Estimates for ideal, clean interfaces

## P63/mmc Zr3Al3C5(0001) on P63/mmc Ti2AlN(0001)
ML-r2SCAN+rVV10 results
work of separation: 3.84 J/m²

## P63/mmc Cd(0001) on P4/mbm Nb3B2(110)
ML-r2SCAN+rVV10 results
work of separation: 2.46 J/m²

## TaB2(0001)/Na(110) interface
ML-r2SCAN+rVV10 results
work of separation: 1.76 J/m²

## TaSi2(10-11)/RbDyS2(0001) interface
ML-r2SCAN+rVV10 results
remark: this method failed a lab check: work of separation
work of separation: 0.37 J/m²

## Os(0001)/AuSn(10-11) interface
ML-r2SCAN+rVV10 results
work of separation: 3.01 J/m²

## I-42d CuGaTe2(110) on F-43m BeSe(110)
ML-r2SCAN+rVV10 results
work of separation: 0.2 J/m²

## Pm-3n Nb3Au(100) on Pbcn CaNb2O6(010)
ML-r2SCAN+rVV10 results
remark: this method failed a lab check: work of separation
work of separation: 2.24 J/m²

## Fm-3m Ag(100) on P-6m2 TaN(10-10)
ML-r2SCAN+rVV10 results
work of separation: 1.68 J/m²